Surrogate-model predictions for real and hypothetical materials (not first-principles results)

K-ended KMgF3(001)–Cd(0001) interface / ML-r2SCAN+rVV10 with HSE06 band edges / n-type barrier height: 4.78 eV
chalcopyrite AgAlTe2, (211) surface / ML-r2SCAN+rVV10 / surface energy per unit area: 0.51 J/m^2
alpha-Mg3Sb2, Li on the Mg site / ML-r2SCAN+rVV10 with HSE06 band edges (remark: further charges may be stable) / trap level Et − Ev (0/−1): 0.00 eV
trigonal Mg6Cd2SeS7 [P3m1], (01-12) surface / ML-r2SCAN / valence band maximum below the vacuum level: 6.00 eV
tetragonal YBiV2O8 [I-4m2] / ML-r2SCAN / predicted bandgap: 3.09 eV
melt-quenched amorphous BiNbZrPOx (Bi:Nb:Zr:P = 61:26:8:5) / ML-r2SCAN+rVV10 (remark: a learned potential made the glass) / gravimetric density: 7.06 g/cm^3
thallium in nickel at 600 K / ML-r2SCAN / free energy of grain boundary segregation: -0.98 eV
monoclinic Eu4SiSe6 [Cc] / ML-r2SCAN+rVV10 / CBM effective mass: 0.84 m₀
monoclinic SrYAgS3 [P2_1/m] / ML-r2SCAN+rVV10 / CBM effective mass: 0.52 m₀
tetragonal Cr4Tc [I4/m] / ML-r2SCAN, quasi-harmonic to first order / mean linear thermal expansion coefficient at room temperature from r2SCAN: 9.3 10⁻⁶/K
rhombohedral Sr4SeO6 [R-3c], interchange of one Se atom and one Sr atom, charge: 0 / ML-r2SCAN / formation energy of a close antisite pair: 4.09 eV
orthorhombic AgTe2 [Pnnm] / ML-r2SCAN+rVV10 / bulk modulus: 53 GPa
monoclinic MoAsO4 [P2_1/c] / ML-r2SCAN+U+rVV10 / elastic shear modulus: 35.7 GPa
amorphous Hf71Al29 oxynitride with 28% N / ML-r2SCAN with HSE06's shift (remark: a learned potential made the glass; this method failed a lab check) / predicted Eg (Tauc): 3.88 eV
monoclinic K2LiNpS4 [P2/m], neutral vacant S site, S-rich / ML-r2SCAN / ΔEf: 1.66 eV
amorphous Ti69Ca31 oxynitride with 46% N / ML-r2SCAN with HSE06's shift (remark: a learned potential made the glass; this method failed a lab check) / predicted Eg (Tauc): 3.18 eV